Machine-learning estimates, not calculations

According to ML-estimated HSE, the W–As complex (W_Hf–As_O) in monoclinic hafnium oxide has an association energy for As_O⁻ + W_Hf⁺ -> (As_O–W_Hf)⁰ (positive means attraction) of 1.21 eV.